Surrogate-model predictions

Fm-3m Cu(100) on Fd-3m LaNi2(111) | surrogate r2SCAN+rVV10 | work of separation (WoS): 2.66 J m⁻²
Ce(001) on MoSi2(110) (molybdenum disilicide type) | surrogate r2SCAN+rVV10 (remark: this method has passed no lab check, and failed one on pairs that react) | interfacial cleavage energy: 2.93 J m⁻²
cubic TaN(100) deposited on TiAl(001) | surrogate r2SCAN+rVV10 | work of separation (WoS): 4.01 J m⁻²
Li(110) deposited on RuAs2(101) | surrogate r2SCAN+rVV10 (remark: this method failed a lab check: work of separation) | work of separation (WoS): 2.31 J m⁻²